Predictions of a model fitted to DFT for possibly hypothetical materials (not first-principles results):

Task: estimate the ML-HSE06 with spin–orbit coupling result for the Si$_{1-x}$Ge$_{x}$ (x = 0.28125)–GaAs$_{1-x}$Sb$_{x}$ (x = 0.25) heterointerface, pseudomorphic on Si$_{0.75}$Ge$_{0.25}$(001) (remark: this method failed a lab check).
Answer: electron barrier from the first layer into the second 0.29 eV

Q: What does ML-HSE06 with spin–orbit coupling give for the Al$_{x}$Ga$_{1-x}$As (x = 0.8125)–AlAs$_{1-x}$P$_{x}$ (x = 0.1875) heterointerface, pseudomorphic on GaAs(001) (remark: this method failed a lab check)?
A: The electron barrier from the first layer into the second is -0.20 eV.

Task: estimate the ML-HSE06 with spin–orbit coupling result for In0.25Ga0.75As0.1875Sb0.8125/In0.5625Al0.4375As0.3125Sb0.6875 on InAs0.9375P0.0625(110) (remark: this method failed a lab check).
Answer: electron barrier from the first layer into the second 0.32 eV

Q: What does ML-HSE06 with spin–orbit coupling give for the Ge–Si$_{0.125}$Ge$_{0.84375}$Sn$_{0.03125}$ heterointerface, pseudomorphic on Ge$_{0.96875}$Sn$_{0.03125}$(001) (remark: this method failed a lab check)?
A: The electron barrier from the first layer into the second is 0.03 eV.

Task: estimate the ML-HSE06 with spin–orbit coupling result for the Ge–Sn$_{1-x}$Ge$_{x}$ (x = 0.03125) heterointerface, pseudomorphic on Si(110) (remark: this method failed a lab check).
Answer: electron barrier from the first layer into the second -0.43 eV

Q: What does ML-HSE06 with spin–orbit coupling give for the GaAs–ZnS$_{1-x}$Te$_{x}$ (x = 0.3125) heterointerface, pseudomorphic on GaAs(001) (remark: this method failed a lab check)?
A: The electron barrier from the first layer into the second is 0.20 eV.

Task: estimate the ML-HSE06 with spin–orbit coupling result for Zn0.6875Cd0.3125Se/Zn0.3125Cd0.5625Mg0.125S on Zn0.625Cd0.375Se(001) (remark: this method failed a lab check).
Answer: electron barrier from the first layer into the second -0.01 eV

Q: What does ML-HSE06 with spin–orbit coupling give for Zn0.25Mg0.75S0.1875Se0.8125/AlAs0.375Sb0.625 on InP(001) (remark: this method failed a lab check)?
A: The electron barrier from the first layer into the second is 0.21 eV.